Machine-learning estimates for possibly hypothetical materials.

With an ML model of the study of a defect (r2SCAN+rVV10, against HSE06's band edges), we obtain for the point defect H_i in SrLi2I4 (C2/m) (remark: further charges may be stable) a formation energy of the defect with the Fermi level at mid-gap, under growth conditions that favour it of 2.14 eV.